Calculated results with some random noise added

| formula | symmetry | case | method | remark | result |
|---|---|---|---|---|---|
| bixbyite In2O3 | - | C on O's site next to Zr on In's site | approximate HSE06 | the host may rearrange around C_O–Zr_In(+5); C_O–Zr_In(+5) may not be converged; the host may rearrange around C_O(+4) | reaction energy gain for C_O(+4) + Zr_In(+1) → C_O–Zr_In(+5) -1.86 eV |
| ZB InP | - | nearest-neighbor pair of a C atom occupying a P site and C replacing a P atom | approximate HSE06 | - | position of the +2/-2 level above the VBM 1.44 eV |
| Al2O3 | R-3c | vacancy-mediated Zr diffusion, corundum, on Al's site, paired with a vacancy of Al, charge -2 | approximate r2SCAN | - | energy barrier for diffusion (excluding formation) (in all three dimensions) 2.47 eV |
| polar orthorhombic HfO2 | - | N_O-Si_Hf pair | approximate HSE06 | N_O–Si_Hf(+4) has rearranged away from the named sites | E(+4/+3) − E_VBM 1.69 eV |
| wurtzite GaN | - | Sc on Ga's site next to a vacancy of N | approximate HSE06 | - | binding energy associated with Sc_Ga(0) + v_N(+2) → Sc_Ga–v_N(+2) -0.41 eV |
| ZrN | - | substitutional W on the Zr sublattice diffusing with a Zr vacancy, rock-salt | approximate r2SCAN | The lowest form has the vacancy as far from the guest as the definition allows, so they may repel, and be kept together only by the definition | hopping barrier for long-range diffusion (in all three dimensions) 3.76 eV |
| monoclinic ZrO2 | - | F_i-F_i pair | approximate HSE06 | the host may rearrange around F_i–F_i(0) | depth of the 0/-2 level below the CBM 3.23 eV |
| ZrSiO4 | I41/amd | vacancy-mediated F diffusion, zircon-type, on O's site, paired with a vacancy of O, charge +1 | approximate r2SCAN | At the highest saddle the closed shell isn't the lowest electronic state | migration enthalpy (in all three dimensions) 4.26 eV |
| diamond cubic Si | Fd-3m | nearest-neighbor pair of Sb substituting for Si and substitutional Au on the Si sublattice | approximate HSE06 | - | energy of the +1/0 transition above the valence band top 0.21 eV |
| germanium | - | N on Ge's site next to P on Ge's site | approximate HSE06 | - | binding energy (positive if they attract) (Fermi level at mid-gap) 1.04 eV |
| α-quartz SiO2 | - | B at a site normally held by Si as a nearest neighbour of a single C atom replacing Si | approximate HSE06 | - | pair binding energy at total charge -1 -0.35 eV |
| tetragonal SrTiO3 | - | F on O's site next to a vacancy of O | approximate HSE06 | sensitive to the host's soft mode; the perfect host can distort, which the reference lacks | binding energy of the neutral pair -0.21 eV |
| Ga2O3 | C2/m | P(i)(+3), β-phase | approximate r2SCAN | - | migration enthalpy (along [0 1 0]) 1.74 eV |
| rutile SnO2 | - | Al on Sn's site next to Zn on Sn's site | approximate HSE06 | - | binding energy (positive if they attract) (Al_Sn(-1) + Zn_Sn(-2) → Al_Sn–Zn_Sn(-3)) -0.63 eV |
| 4H-SiC | P63mc | interstitial C as a nearest neighbour of the Sc_Si substitutional defect | approximate HSE06 | - | neutral complex dissociation energy 2.48 eV |
| zinc-blende ZnS | - | +1 state of Li_int | approximate r2SCAN | - | kinetic barrier to long-range diffusion (in all three dimensions) 0.72 eV |
| Y3Al5O12 | - | interstitial Zr in the +2 charge state, garnet | approximate HSE06 | At the highest saddle the closed shell isn't the lowest electronic state; If the spin changes on the way, to 2 unpaired electrons, the barrier in r2SCAN could be as low as 1.94 eV; If the spin changes on the way, to 2 unpaired electrons, the barrier in HSE06 could be as low as 2.12 eV | diffusion barrier (in all three dimensions) 1.79 eV |
| HfZrO4 | Pc | Mg on Hf's site next to Ti on Hf's site, an ordered alloy | approximate HSE06 | - | -2/-3 level below the conduction band minimum 1.72 eV |
| ZnTe | F-43m | P occupying one Te site as a nearest neighbour of Al substituting for Zn | approximate HSE06 | - | binding energy (positive if they attract) (Fermi level at the valence band's top) 0.58 eV |
| wurtzite AlN | P63mc | Hf substituting for Al next to Zn at an Al site | approximate HSE06 | at or just beyond a band edge in HSE06 | transition level above valence band (-1/-2) 6.14 eV |
| HfSiO4 | I41/amd | La on Hf's site next to a vacancy of O | approximate HSE06 | - | binding energy (attraction positive) for La_Hf(-1) + v_O(-1) → La_Hf–v_O(-2) 0.49 eV |
| 2H-MoS2 | P63/mmc | Cl_S-N_S pair | approximate HSE06 | - | binding energy evaluated at the valence band's top 0.01 eV |
| rock-salt MgO | - | complex of a vacancy left by a missing Mg atom and an empty Mg lattice site at nearest-neighbour separation | approximate HSE06 | v_Mg–v_Mg(0) can rearrange into a lower defect; the host may rearrange around v_Mg–v_Mg(0) | binding energy (positive if they attract) (between neutral defects) 1.24 eV |
| wurtzite BeO | P63mc | vacancy of Be next to a vacancy of Be | approximate HSE06 | v_Be–v_Be(-3) may not be converged; v_Be–v_Be can rearrange into a lower defect | transition level for -2/-3 relative to the VBM 2.92 eV |
| 3C-GaP | - | nearest-neighbor pair of a V_Ga vacancy and Mg in place of one Ga atom | approximate HSE06 | Mg_Ga–v_Ga can rearrange into a lower defect; v_Ga can rearrange into a lower defect | binding energy of the complex formed via Mg_Ga(-1) + v_Ga(-3) → Mg_Ga–v_Ga(-4) -1.17 eV |
| SiGe, ordered as zinc blende (the real alloy is random) | - | complex of Sb at a Si site and an O_i interstitial | approximate HSE06 | - | energy released by the reaction Sb_Si(+1) + O_i(0) + 2 e⁻ → Sb_Si–O_i(-1) -0.32 eV |
| hexagonal BN | - | N_B-N_B pair | approximate HSE06 | the host may rearrange around N_B–N_B(-1); the host may rearrange around N_B(-1) | binding energy (positive if they attract) (Fermi level at the conduction band's bottom) 0.09 eV |
| LaAlO3 | R-3c | Si_int carrying total charge +4, rhombohedral | approximate r2SCAN | r2SCAN's barrier changed by +0.31 eV from the smaller supercell to the larger, so it may not be converged in the cell's size | migration enthalpy (in all three dimensions) 1.63 eV |
| anatase TiO2 | - | vacancy of O next to interstitial H | approximate HSE06 | the atom fills the vacancy | +3/+1 thermodynamic level (from VBM) 3.2 eV |
| bixbyite Y2O3 | - | Hf_Y-V_O complex | approximate HSE06 | - | binding energy of the pair in charge state +1 -0.02 eV |
| quartz-type GeO2 | - | Be on interstitial sites in charge state +2 | approximate r2SCAN | - | migration barrier (along [0 0 1]) 0.2 eV |
| CuAu-I ordered InGaAs2 | P-4m2 | substitutional tellurium on the arsenic sublattice beside tin substituting for indium, an ordered alloy | approximate HSE06 | - | binding energy in the neutral charge state -0.46 eV |